Properties predicted by machine learning for known or invented materials.

| Formula | Space group | Case | Functional | Remark | Result |
|---|---|---|---|---|---|
| Ca2BN2H | I4/mmm | at 300 K | ML-DFT-r2SCAN | - | median heat-carrier lifetime 3.96 ps |
| Ra7Ba25O32 | P-6m2 | - | ML-DFT-r2SCAN | - | r2SCAN Eg w/o SOC 2.24 eV |
| AcSbF8 | P21/m | Ac vacancy defect (Vac_Ac) | ML-DD-RSH-CAM | further charges may be stable | (0/+1) thermodynamic transition level below the conduction band edge 6.01 eV |
| C8H9IO2 | Pnma | - | ML-r2SCAN+rVV10 shifted to the HSE06 gap | - | photon energy at which the direct absorption coefficient reaches 10 μm⁻¹ 4.70 eV |